Machine-learning estimates, not calculations

Formula; System; Theory; Binding energy (positive if they attract) (Fermi level at the valence band's top) [eV]
sinoite (Si2N2O); O on N's site next to interstitial Cu; ML-HSE06; -1.76